# Learned estimates of DFT results (not simulated directly)

With ML-r²SCAN, we obtain for the (110) surface plane of Rh2ZnIn (#225) a work function of 4.64 eV.